These calculated values have been blurred a little, so none is exact

hexagonal BN, V_B-Al_B
functional: approximate HSE06
remark: Al_B–v_B(0) has rearranged away from the named sites
transition level below conduction band (0/-1): 2.26 eV

CaF2 (Fm-3m, cubic), migration of the Ni interstitial, fluorite-type, neutral charge state
functional: approximate r²SCAN
migration barrier (in all three dimensions): 0.34 eV